Learned estimates of DFT results for materials that may not exist (not calculations):

CuAlSi2Br4 in Pc was studied in ML-r2SCAN, where its ΔH_f equals -0.6 eV/atom.

A B_{Si} center in Ag2ZnSiS4 in I-42m was studied in ML-HSE06 (remark: further charges may be stable), where its (0/−) defect level above the top of the valence band equals 0.3 eV.

the ZrTe2–single-layer MoS2 interface was studied in ML-r2SCAN+rVV10 with HSE06 band edges (remark: this method failed a lab check), where its Schottky barrier height for electrons equals 0.8 eV.

Within ML-r2SCAN with HSE06 band edges, a film of ScSb on GaP(001) (remark: this method failed a lab check) is found to have a Schottky barrier height for electrons of 1.0 eV.

Within ML-r2SCAN, SrWF5 in C2/c is found to have an electron band mass of 0.6 m_e.

the InGaSb (In content 31.25%)/AlAsSb (Sb content 50%) heterojunction (substrate: In0.3125Al0.6875Sb(001)) was studied in ML-HSE06+SOC (remark: this method failed a lab check), where its CBO (AlAs0.5Sb0.5 − In0.3125Ga0.6875Sb) equals 0.3 eV.

Within ML-r2SCAN, Hf2SiAl in Cmcm is found to have a shear modulus of elasticity of 85 GPa.

Within ML-r2SCAN+U, a V_{Fe}^0 center in Fe2SiO4 in Fd-3m (Fe-rich) is found to have a defect formation energy of 1.5 eV.

An Ag_{Cd} center in kesterite Ag2CdSnSe4 (in the growth that favours it most) was studied in ML-r2SCAN with HSE06 band edges (remark: further charges may be stable), where its defect formation enthalpy with the Fermi energy at midgap equals 0.4 eV.

ReNO4 in I41/amd was studied in ML-HSE06, where its estimated band gap E_g equals 0.9 eV.

The (010) surface of Gd5Be3Co2Sn8B12 in Pm was studied in ML-r2SCAN, where its γ_surf equals 1.2 J/m2.

LiAlO2(100) with a NiAl(110) overlayer was studied in ML-r2SCAN+rVV10 (remark: this method failed a lab check), where its interface separation energy equals 0.5 J/m2.

Cs12Ag5CuGeTa5Se5S19 in P1 was studied in ML-r2SCAN+rVV10, where its estimated band gap E_g equals 0.5 eV.

Within ML-r2SCAN+rVV10 with HSE06 band edges, a B_{As} center in K2AsTe2 in Pnma (remark: further charges may be stable) is found to have a (0/−) defect level above the top of the valence band of 1.2 eV.

a film of NbGe2 on CdZnTe2(001) was studied in ML-r2SCAN with HSE06 band edges (remark: this method failed a lab check), where its Schottky barrier height for electrons equals 0.7 eV.

The (001) surface of Fe13Ir3 in Amm2 was studied in ML-r2SCAN, where its γ_surf equals 2.6 J/m2.